ML estimates for real and hypothetical materials

ML-r2SCAN run on Ga(IO₃)₃ (gallium iodate) (space group P6₃, #173), (101̄0) face, from the bulk band edges finished: valence band maximum below the vacuum level = 8.64 eV
ML-HSE06 run on SnAt₂ (space group C2/m, #12), (201) face, from the bulk band edges finished: valence band maximum below the vacuum level = 5.50 eV
ML-r2SCAN+U run on Ti₂Fe₄O₉ (space group P1, #1), (001) face, from the bulk band edges finished: valence band maximum below the vacuum level = 4.84 eV
ML-HSE06 run on KSbTe₂ (space group R3̄m, #166), (101̄1) face, from the bulk band edges finished: valence band maximum below the vacuum level = 4.35 eV
ML-HSE06 run on TiSnBaO₅ (space group C2/c, #15), (110) face, from the bulk band edges finished: valence band maximum below the vacuum level = 7.51 eV
ML-HSE06 run on ordered K₀.₅Rb₁.₅ZnF₄ (space group R3, #146), (011̄5) face, from the bulk band edges finished: valence band maximum below the vacuum level = 8.05 eV
ML-HSE06 run on K₃SbSe₃ (space group P2₁3, #198), (210) face, from the bulk band edges finished: valence band maximum below the vacuum level = 4.76 eV
ML-HSE06 run on TlSbS₄ (space group P2/m, #10), (001) face, from the bulk band edges finished: valence band maximum below the vacuum level = 6.46 eV
ML-HSE06 run on Al₂S₃ (aluminium sulfide) (space group R3̄c, #167), (101̄4) face, from the bulk band edges finished: valence band maximum below the vacuum level = 7.14 eV
ML-HSE06 run on C₆H₁₂O₈·H₂O (space group P1̄, #2), (010) face, from the bulk band edges finished: valence band maximum below the vacuum level = 7.21 eV
ML-HSE06 run on YTaO₄ (yttrium tantalate) (space group P2₁/c, #14), (100) face, from the bulk band edges finished: valence band maximum below the vacuum level = 7.17 eV
ML-r2SCAN+rVV10 run on ordered SnTe₀.₈₇₅S₀.₁₂₅ (space group P1̄, #2), (11̄2) face, from the bulk band edges finished: valence band maximum below the vacuum level = 4.43 eV
ML-HSE06 run on ordered MoTe₁.₅Se₀.₅ (space group P3m1, #156), (101̄0) face, from the bulk band edges finished: valence band maximum below the vacuum level = 5.14 eV
ML-r2SCAN+rVV10 run on NiGa2Te4 (space group I-4), (110) surface, from the bulk band edges finished: valence band maximum below the vacuum level = 5.17 eV
ML-HSE06 run on LuVO₄ (lutetium orthovanadate) (space group Cmcm, #63), (110) face, from the bulk band edges finished: valence band maximum below the vacuum level = 9.73 eV
ML-HSE06 run on TiPrKO₄ (space group P4/nmm, #129), (101) face, from the bulk band edges (remark: 4f levels left out) finished: valence band maximum below the vacuum level = 5.48 eV
ML-r2SCAN+U+rVV10 run on V2O3(OH)2 (space group C2/m), (001) surface, from the bulk band edges finished: valence band maximum below the vacuum level = 4.84 eV
ML-r2SCAN run on MgFeS2 (space group I-42d), (101) surface, from the bulk band edges finished: valence band maximum below the vacuum level = 5.34 eV
ML-r2SCAN+U run on Fe₂(SeO₄)₃ (iron(III) selenate) (space group R3̄, #148), (43̄1̄1) face, from the bulk band edges finished: valence band maximum below the vacuum level = 9.14 eV
ML-r2SCAN run on Ga₃Zn₂AlSm₄Sr₇O₂₁ (space group R3, #146), (101̄1) face, from the bulk band edges (remark: 4f levels left out) finished: valence band maximum below the vacuum level = 5.30 eV
ML-r2SCAN run on ThK₄O₄ (space group C2/m, #12), (101̄) face, from the bulk band edges finished: valence band maximum below the vacuum level = 2.51 eV
ML-r2SCAN+U run on YNiB3O7 (space group Cmme), (221) surface, from the bulk band edges finished: valence band maximum below the vacuum level = 7.09 eV
ML-r2SCAN run on NaCrO₂ (sodium chromite) (space group R3̄m, #166), (101̄1) face, from the bulk band edges finished: valence band maximum below the vacuum level = 3.63 eV
ML-HSE06 run on columbite copper niobate, (131) face, from the bulk band edges finished: valence band maximum below the vacuum level = 8.30 eV